Estimated by a model fitted to DFT

Calculations on HfGeTe4(010) (Cmc21) on top of RbHoO2(10-11) (R-3m) with surrogate r²SCAN+rVV10 yield a W_sep of 0.42 J/m^2.

With surrogate r²SCAN+rVV10, we obtain for MgPd(100) (Pm-3m) on top of copper(110) (Fm-3m) a W_sep of 3.01 J/m^2.

Calculations on Cmcm DyCl3(001) on R-3m RbHoS2(0001) with surrogate r²SCAN+rVV10 yield a W_sep of 0.3 J/m^2.

Calculations on Fd-3m ZrMo2(111) on P63/mmc Nb4AlC3(0001) with surrogate r²SCAN+rVV10 yield a W_sep of 5.6 J/m^2.

With surrogate r²SCAN+rVV10, we obtain for platinum(110) (Fm-3m) on top of Nb3Au(110) (Pm-3n) a W_sep of 5.92 J/m^2.

Calculations on tin(100) (I41/amd) on top of titanium nitride (100) (Fm-3m) with surrogate r²SCAN+rVV10 yield a W_sep of 0.98 J/m^2.

Calculations on copper(110) (Fm-3m) on top of Pt3Ge2(100) (Pnma) with surrogate r²SCAN+rVV10 yield a W_sep of 3.66 J/m^2.

Calculations on lithium(110) (Im-3m) on top of LuMg(100) (Pm-3m) with surrogate r²SCAN+rVV10 yield a W_sep of 1.48 J/m^2.

Calculations on P-6m2 TaN(11-20) on Im-3m W(110) with surrogate r²SCAN+rVV10 yield a W_sep of 4.48 J/m^2.

With surrogate r²SCAN+rVV10, we obtain for P4/mbm Hf3Si2(110) on I41/amd TiO2(101) (remark: this method failed a lab check: work of separation) a W_sep of 3.39 J/m^2.

Calculations on dysprosium dihydride (111) (Fm-3m) on top of praseodymium(0001) (P63/mmc) with surrogate r²SCAN+rVV10 yield a W_sep of 1.73 J/m^2.

Calculations on vanadium(110) in contact with ruthenium diboride (110) (ruthenium diboride structure) with surrogate r²SCAN+rVV10 (remark: this method has passed no lab check, and failed one on pairs that react) yield a W_sep of 5.43 J/m^2.